These calculated values have been blurred a little, so none is exact

Within approximate HSE06, the Ta_Hf-Y_Hf complex in HfO2 (Pca21) (remark: some electrons of Ta_Hf–Y_Hf(-3) may be the host's own; some electrons of Ta_Hf–Y_Hf(-4) may be the host's own) is found to have a (-3/-4) level measured from the valence band maximum of 5.34 eV.